Rough figures, taken from calculations and perturbed at random

With approximate HSE06 hybrid DFT, we obtain for a nearest-neighbor Hf_Si–V_N pair in β-Si3N4 an E_b ((Hf_Si–V_N) (q = +1) from Hf_Si (q = 0) + V_N (q = +1), positive if bound) of 1.72 eV.

Calculations on a nearest-neighbor Al_Ge–N_O pair in α-quartz GeO2 in P3121 with approximate HSE06 hybrid DFT yield an E_b ((Al_Ge–N_O) (q = +1) from Al_Ge (q = 0) + N_O (q = +1), positive if bound) of 2.15 eV.

Calculations on a nearest-neighbor Mg_Si–Mg_Si pair in 4H-SiC with approximate HSE06 hybrid DFT (remark: Mg_Si–Mg_Si can rearrange into a lower defect) yield an E(-/2-) - E_VBM of 0.98 eV.

With approximate HSE06 hybrid DFT, we obtain for a nearest-neighbor Au_Si–Li_i pair in diamond cubic Si an E_b (p-type limit, E_F = E_v, positive if bound) of -0.06 eV.

With approximate HSE06 hybrid DFT, we obtain for Cl on O's site next to Li on Zn's site in wurtzite ZnO in P63mc (remark: Li_Zn probably holds its hole too weakly here) an E_b (E_F = E_v + E_g/2, positive if bound) of 0.9 eV.

With approximate HSE06 hybrid DFT, we obtain for C on Al's site next to C on O's site in α-Al2O3 in R-3c (remark: the host may rearrange around C_Al–C_O(+4); a level of C_Al–C_O may be missing) an E_b ((C_Al–C_O) (q = +4) from C_Al (q = +1) + C_O (q = +3), positive if bound) of 3.26 eV.

Calculations on a nearest-neighbor La_Hf–Si_Hf pair in monoclinic HfO2 with approximate HSE06 hybrid DFT yield an E(0/-) - E_VBM of 0.97 eV.

With approximate HSE06 hybrid DFT, we obtain for a nearest-neighbor Ca_Al–Ca_Al pair in 2H-AlN an E(-/2-) - E_VBM of 2.23 eV.